compound, symmetry, system, method, remark, result
"GaSb/In₀.₄₃₇₅Al₀.₅₆₂₅As₀.₅Sb₀.₅ heterojunction, pseudomorphic on InAs(001)", -, -, ML-HSE06 + SOC, this method failed a lab check, valence band lineup (GaSb measured from In₀.₄₃₇₅Al₀.₅₆₂₅As₀.₅Sb₀.₅) 0.53 eV
amorphous Si94Ba6 oxynitride with 55% N, -, -, ML-r2SCAN+rVV10, a learned potential made the glass, ΔEf -1.85 eV atom⁻¹
LaZn5 on diamond(110), -, -, ML-r2SCAN with HSE06 band edges, this method failed a lab check, n-type Schottky barrier 4.15 eV
Ca6Ti4VBiO17, P-3m1, "neutral O vacancy, O-rich", ML-r2SCAN+U, -, formation energy E_f 4.67 eV
Pd₂TiS₆, "Cmmm, no. 65", -, ML-HSE06, -, estimated band-gap energy 0.00 eV
amorphous S₂₀Si₆Te₇₄, -, -, an ML model of a learned potential, -, mass per unit volume 5.05 g/cm3
amorphous Si54Mg46 oxynitride with 36% N, -, -, ML-r2SCAN+rVV10, a learned potential made the glass, E 139 GPa
ZnLaAl₄As₅S, "Pmc2₁, no. 26", -, ML-r2SCAN, -, optical dielectric constant calculated with r2SCAN 8.7